Properties predicted by machine learning for possibly hypothetical materials (not simulated directly).

BiAlSeO6 (space group No. 149) | ML-r²SCAN | maximum longitudinal piezoelectric stress coefficient: 0.36 C/m2
Ba3PON3 (space group No. 198) | ML-r²SCAN | maximum longitudinal piezoelectric stress coefficient: 0.41 C/m2
Ag2Ga2Te3S (space group No. 5) | ML-r²SCAN+rVV10 and r²SCAN | maximum longitudinal piezoelectric stress coefficient: 0.19 C/m2
Sc2SeO6 (space group No. 150) | ML-r²SCAN | maximum longitudinal piezoelectric stress coefficient: 0.19 C/m2